These calculated values have been blurred a little, so none is exact

Formula & Symmetry & System & Method & Remark & Result \\
\hline
HfO2 & Pca21 & Ta on Hf's site & approximate HSE06 & some electrons of Ta_Hf(-3) may be the host's own & position of the -1/-3 level above the VBM 5.73 eV \\
monoclinic ZrO2 & - & Sc on the Zr site paired with a V_O vacancy & approximate HSE06 & - & 0/-1 level, VBM-referenced 3.94 eV \\
β-Ga2O3 & - & Ga at an interstitial site in the first coordination shell of C on the O sublattice & approximate HSE06 & - & +3/+1 charge-state transition energy above the VBM 2.24 eV \\